# Properties predicted by machine learning

When LaSn2 [Imma] is calculated with ML-r²SCAN (remark: without LO-TO splitting), the ω_max(Γ) is 157 cm^-1.
We ran ML-r2SCAN with HSE06's shift on amorphous Ge–Te–Se (19 at.% Ge, 37 at.% Te and 44 at.% Se) (remark: a learned potential made the glass; this method failed a lab check) and found that its estimated Tauc-plot optical bandgap is 1.02 eV.
When Cu4GeNi (0001) [P-3m1] is calculated with ML-r²SCAN, the E_ads(F) from r2SCAN is -0.41 eV.
We ran ML-r²SCAN on BiF4Na [P4/mmm] and found that its shear modulus is 31.7 GPa.
When substitutional lithium on the calcium site in baghdadite (Ca3O9Si2Zr) is calculated with ML-DD-RSH-CAM (remark: further charges may be stable), the trap level E_t − E_v (1+/0) is 1.16 eV.
We ran ML-r²SCAN on B6LiSn (1 1 1) [Cmce] and found that its surface energy σ is 1.95 J/m2.
When As3B4P [Pmc2_1] is calculated with ML-HSE06+D3, the estimated band gap is 1.68 eV.
When BeCd3S4 [I-42m] is calculated with ML-r²SCAN, the low-frequency dielectric constant is 9.1.
We ran ML-r2SCAN+rVV10 on TiN(001) on a Sn-terminated CaSnO3(010) substrate (remark: this method failed a lab check) and found that its ideal work of separation is 2.46 J/m2.
We ran ML-r2SCANh on CaO3Si [C2/c] and found that its low-frequency dielectric constant is 8.3.
When the (110) surface of PdInPb [F-43m] is calculated with ML-RPBE, the E_ads of CH3 (RPBE) is 1.22 eV.
When antisite tellurium on the zinc sublattice in Se3TeZn4 [P-43m] is calculated with ML-DD-RSH-CAM (remark: further charges may be stable), the trap level E_t − E_v (1+/0) is 0.98 eV.